melt-quenched amorphous Ti0.61P0.39O0.84N0.91
functional: ML-r2SCAN+rVV10
remark: a learned potential made the glass
per-atom formation energy: -2.07 eV/atom

melt-quenched amorphous SiO2-Al2O3-B2O3 (molar ratio 68.4:27.6:3.9)
functional: ML-r2SCAN+rVV10
remark: a learned potential made the glass
per-atom formation energy: -3.00 eV/atom

melt-quenched amorphous B2O3-SiO2-MgO (molar ratio 57.5:22:20.5)
functional: ML-r2SCAN+rVV10
remark: a learned potential made the glass
per-atom formation energy: -2.64 eV/atom

melt-quenched amorphous Sr0.65B0.35O0.7N0.32
functional: ML-r2SCAN+rVV10
remark: a learned potential made the glass
per-atom formation energy: -2.44 eV/atom

melt-quenched amorphous Ge40Se35Sb13Te12
functional: ML-r2SCAN+rVV10
remark: a learned potential made the glass
per-atom formation energy: -0.05 eV/atom

melt-quenched amorphous H54In19N16C11 (2.213 g/cm3)
functional: ML-r2SCAN+rVV10
remark: a learned potential made the glass
per-atom formation energy: -0.09 eV/atom

melt-quenched amorphous Si0.75B0.25O0.79N0.73
functional: ML-r2SCAN+rVV10
remark: a learned potential made the glass
per-atom formation energy: -1.87 eV/atom

amorphous Ge39Mg30La25Ti6 oxide
functional: ML-r2SCAN+rVV10
remark: a learned potential made the glass
per-atom formation energy: -2.71 eV/atom

amorphous Ge19Se42Te39
functional: ML-r2SCAN+rVV10
remark: a learned potential made the glass
per-atom formation energy: -0.05 eV/atom

melt-quenched amorphous Ta2O5-MgO (30.5 mol% MgO, balance Ta2O5)
functional: ML-r2SCAN+rVV10
remark: a learned potential made the glass
per-atom formation energy: -3.04 eV/atom

melt-quenched amorphous SiO2-La2O3-Al2O3 (molar ratio 78:12.8:9.1)
functional: ML-r2SCAN+rVV10
remark: a learned potential made the glass
per-atom formation energy: -3.19 eV/atom

amorphous Lu59Co30Si11 oxide
functional: ML-r2SCAN+rVV10
remark: a learned potential made the glass
per-atom formation energy: -3.15 eV/atom

melt-quenched amorphous SnO2-ZnO-Ta2O5-HfO2 (molar ratio 52.2:25:8.7:14.1)
functional: ML-r2SCAN+rVV10
remark: a learned potential made the glass
per-atom formation energy: -2.23 eV/atom

a-Fe61Co22Y17
functional: ML-DFT (r2SCAN)
remark: a learned potential made the glass
per-atom formation energy: 0.07 eV/atom

melt-quenched amorphous Si0.66Hf0.19La0.15O0.61N0.88
functional: ML-r2SCAN+rVV10
remark: a learned potential made the glass
per-atom formation energy: -2.06 eV/atom

melt-quenched amorphous Ta2O5-Al2O3-HfO2 (molar ratio 50.4:17.6:31.9)
functional: ML-r2SCAN+rVV10
remark: a learned potential made the glass
per-atom formation energy: -3.18 eV/atom